Estimates, from a fitted model

Table. ML-estimated transverse velocity [km/s].
Yb0.08Nd0.92 1.57
Si0.95Ga0.05C 7.3
CrMoP 3.88
F (fluorine) 1.38
HfSbIr 2.36